Estimates, from a fitted model

# ML-estimated lattice constant a [nm]; ML-estimated formation enthalpy [eV/atom]; ML-estimated volume per atom [Å³]
Yb2Mn4O9 (P-3c1) is 0.74 -2.6 11.2
Cs2RbTbBr6 (Fm-3m) is 1.17 -2.2 41
Te2Ni2Cl2O5 (P-4) is 0.65 -1.1 16.4
SrCa2Ti1.96Pd0.04H14 (I4/mmm) is 0.589 -0.44 9.6
Pb0.591Cd0.2687Mg0.0083Sr0.132F2 (Fm-3m) is 0.618 -2.6 15.7
DyHfMg (P-62m) is 0.583 -0.06 25
Rb3Er2Br9 (R-3c) is 0.96 -2.2 35
Ca0.84La0.16F2.3 (Fm-3m) is 0.69 -4.3 13.5
KZr2GaO6 (Pm-3m) is 0.500 -3.1 13.3
PrNi4B (P6/mmm) is 0.493 -0.41 13.0
Mn3GaSe2 (P63/mmc) is 0.448 -0.57 18.7
SmP3Rh5 (P63/m) is 0.80 -1.0 14.9
TiCo2S4 (Fd-3m) is 0.86 -0.9 16.1
Zr3Pb4O10 (I4/mmm) is 0.421 -2.5 14.8
K3Mo2I9 (P63/m) is 0.86 -0.9 38
Al16In6Ge7 (Fm-3m) is 0.591 -0.05 19.8